{"formula": "Au(110) grown on CuAlS₂(101)", "xc": "ML-r2SCAN+rVV10", "shortest distance across [Å]": 2.41}
{"formula": "Ca-Y-Cu compound CaY₂Cu", "sg": "No. 123", "xc": "ML-r2SCAN", "resistivity times mean free path along best axis [×10⁻¹⁶ Ω m²]": 19.0}
{"formula": "yttrium zinc manganese oxide Y₂ZnMnO₆", "sg": "No. 148", "xc": "ML-r2SCAN+U", "log moment slope with log volume": 0.33}
{"formula": "KGa₃(SeO₃)₂F₆", "sg": "No. 186", "xc": "ML-r2SCAN", "vibrational free energy (600 K) [meV/atom]": -71}
{"formula": "stannite Cu₂CdSnTe₄", "case": "point defect Al_{Sn}", "xc": "ML-HSE06", "remark": "further charges may be stable", "transition level below conduction band (0/-1) [eV]": 0.66}
{"formula": "Nb-Pd-Cu compound NbPd₉Cu₂", "sg": "No. 123", "xc": "ML-r2SCAN", "resistivity times mean free path [×10⁻¹⁶ Ω m²]": 13.0}
{"formula": "magnesium rhodium gallium boride Mg₂Rh₅GaB₂", "sg": "No. 127", "xc": "ML-r2SCAN", "highest plasma frequency [eV]": 5.49}
{"formula": "GaSi3N5", "sg": "P1", "xc": "ML-r2SCAN", "predicted least direct gap [eV]": 4.11}
{"formula": "Nb4CuGe", "sg": "P4/mcc", "xc": "ML-r2SCAN", "Debye temperature [K]": 440}
{"formula": "Zn-Au-Al compound ZnAu₈Al₆", "sg": "No. 148", "xc": "ML-r2SCAN", "absorption of a small sphere in water (400 to 700 nm) [μm²/μm³]": 12.3}
{"formula": "Sr2Pd16Pt5Au3", "sg": "P63mc", "xc": "ML-r2SCAN", "reflectance (633 nm) [%]": 63.1}
{"formula": "Ge₂B₂O₇", "sg": "No. 12", "case": "temp. 300 K", "xc": "ML-r2SCAN", "lattice thermal conductivity (c) [W/(m K)]": 12.3}
{"formula": "RuInAlF6", "sg": "P312", "xc": "ML-r2SCAN+U shifted to the HSE06 gap", "Abbe number": 22.2}
{"formula": "zinc thorium iodide ZnThI₆", "sg": "No. 162", "xc": "ML-r2SCAN+U+rVV10 shifted to the HSE06 gap", "birefringence at long wavelengths": 0.102}
{"formula": "hexagonal CdS(112̄0)/SrAgP(101̄0) heterojunction", "xc": "ML-r2SCAN+rVV10 with HSE06 band edges", "conduction offset (film less substrate) [eV]": -0.93}
{"formula": "Cu₃GeSe₃", "sg": "No. 62", "case": "point defect V_{Cu}⁰", "xc": "ML-r2SCAN", "change of the net moment by a vacancy [μB]": 0.000}
{"formula": "tantalum aluminum phosphide Ta₂AlP", "sg": "No. 194", "xc": "ML-r2SCAN", "colour CIELAB (L*)": 75.5}
{"formula": "Zn-Cr-Ru-Pt compound Zn₄Cr₃Ru₃Pt₂", "sg": "No. 136", "xc": "ML-r2SCAN", "elastic constant (C33) [GPa]": 253}
{"formula": "LiNd2RbO6", "sg": "P21/c", "xc": "ML-r2SCAN and HSE06", "highest polar longitudinal frequency [cm-1]": 815}
{"formula": "SrSn₂As₂(0001) grown on Ta₃N₅(001), coincidence cell 2", "xc": "ML-r2SCAN+rVV10", "shortest distance across [Å]": 2.73}
{"formula": "CaCu2In2", "sg": "I4/mmm", "xc": "ML-r2SCAN", "remark": "probably metallic, and in good metals electrons carry most of the heat", "minimum lattice thermal conductivity [W/(m K)]": 0.538}
{"formula": "thorium hafnium telluride ThHf₈Te₁₈", "sg": "No. 166", "xc": "ML-r2SCAN+rVV10", "volume [Å³/atom]": 32.8}
{"formula": "strontium magnesium niobium oxide Sr₂MgNbO₆", "sg": "No. 148", "xc": "ML-r2SCAN", "states at Fermi level with spin-orbit coupling [per eV per atom]": 0.410}
{"formula": "ordered Zr₃Zn₀.₅Cd₀.₅Te₂", "sg": "No. 123", "xc": "ML-r2SCAN+rVV10", "interband ε2 (3 eV)": 10.7}